Machine-learning estimates, not calculations

At the surrogate HSE06 level, P on B's site next to W on B's site in BN in F-43m (remark: shallow levels aren't counted) shows a +5/+4 level relative to the VBM of 0.58 eV. According to ML-HSE06, the La_Hf-Be_i complex in HfZrO4 in Pc (an ordered alloy) (remark: shallow levels aren't counted) has a thermodynamic charge transition level (-1/-3) from the valence band of 5.35 eV. According to surrogate HSE06, Ta on Zr's site next to Ta on Zr's site in m-ZrO2 (remark: shallow levels aren't counted) has a position of the +2/+1 level above the VBM of 4.35 eV. According to ML-predicted HSE06, a nearest-neighbor pair of a Li_i interstitial and Sc at a Si site in α-quartz SiO2 in P3221 (remark: shallow levels aren't counted) has a location of ε(0/-2) above the valence band edge of 7.45 eV. At the ML-predicted HSE06 level, Cl at an interstitial site next to a single Co interstitial in silicon (remark: shallow levels aren't counted) shows a thermodynamic charge transition level (+1/0) from the valence band of 0.67 eV. According to ML-predicted HSE06, S on O's site next to interstitial Li in bixbyite In2O3 (remark: shallow levels aren't counted) has a +7/+5 ionization level above the VBM of 0.4 eV. According to estimated HSE06, the O vacancy next to one Cu atom in an interstitial position in hafnon, HfSiO4 (remark: shallow levels aren't counted) has a +4/+3 ionization level above the VBM of 1.2 eV. According to surrogate HSE06, La at a site normally held by Zn immediately neighbouring C at a site normally held by O in wurtzite ZnO (remark: shallow levels aren't counted) has a transition level above valence band (+4/+3) of 0.13 eV. According to ML-HSE06, Hf on Al's site next to interstitial Fe in theta-Al2O3 (remark: shallow levels aren't counted) has a +3/+2 ionization level above the VBM of 1.41 eV. At the estimated HSE06 level, a single Li interstitial adjacent to substitutional Zr on the Si site in β-Si3N4 in P63/m (remark: shallow levels aren't counted) shows a transition level above valence band (+1/0) of 3.63 eV. At the ML-HSE06 level, a complex of Be at a Hf site and substitutional Mo on the Hf sublattice in monoclinic HfO2 (remark: shallow levels aren't counted) shows a transition level above valence band (-2/-3) of 4.99 eV. At the ML-estimated HSE06 level, a N vacancy next to an extra, interstitial Li atom in wurtzite AlN (remark: shallow levels aren't counted) shows a +4/+2 thermodynamic level (from VBM) of 0.35 eV. According to ML-HSE06, substitutional Fe on the C sublattice beside As replacing a C atom in diamond (remark: shallow levels aren't counted) has a position of the +2/+1 level above the VBM of 0.37 eV. At the surrogate HSE06 level, a single Fe atom replacing Ga directly beside Cl at an interstitial site in wurtzite GaN (remark: shallow levels aren't counted) shows a location of ε(0/-1) above the valence band edge of 2.78 eV. According to ML-HSE06, the 1NN complex of Sb on the Ga sublattice with one Zn atom in place of a host Ga atom in β-Ga2O3 (remark: shallow levels aren't counted) has a transition level above valence band (+1/-1) of 3.81 eV. At the surrogate HSE06 level, a complex of a C_i interstitial and interstitial H in bixbyite Sc2O3 (remark: shallow levels aren't counted) shows a (+1/0) level measured from the valence band maximum of 3.47 eV. According to ML-estimated HSE06, Ta occupying one Mo site and a single Cu atom replacing Mo on neighbouring sites in bulk 2H-MoS2 (remark: shallow levels aren't counted) has a -2/-3 level relative to the VBM of 1.19 eV. At the surrogate HSE06 level, the W-on-Cu substitution in the first coordination shell of In on the Cu sublattice in Cu2O in Pn-3m (remark: shallow levels aren't counted) shows a (+1/0) level measured from the valence band maximum of 1.47 eV. According to ML-predicted HSE06, the 1NN complex of a vacancy left by a missing P atom with Ca on the In sublattice in ZB InP (remark: shallow levels aren't counted) has a thermodynamic charge transition level (+2/0) from the valence band of 0.46 eV. According to ML-HSE06, a single Ge atom replacing Si and C occupying one N site side by side in orthorhombic Si2N2O (remark: shallow levels aren't counted) has a (-1/-3) level measured from the valence band maximum of 6.06 eV. According to ML-predicted HSE06, Ge on Si's site next to Ru on C's site in 4H-SiC (remark: shallow levels aren't counted) has a ε(+2/+1) − E_V of 1.68 eV. According to ML-HSE06, the nearest-neighbour configuration of the C-on-O substitution and the N interstitial in rock-salt MgO (remark: shallow levels aren't counted) has a ε(-1/-3) referenced to the valence band edge of 4.99 eV. At the ML-estimated HSE06 level, Si occupying one Sn site adjacent to Ga substituting for Sn in rutile SnO2 (remark: shallow levels aren't counted) shows a 0/-1 ionization level above the VBM of 1.15 eV. According to estimated HSE06, the Sr_Al substitutional defect adjacent to Cd on the Al sublattice in zinc-blende AlAs in F-43m (remark: shallow levels aren't counted) has a transition level above valence band (0/-1) of 0.57 eV.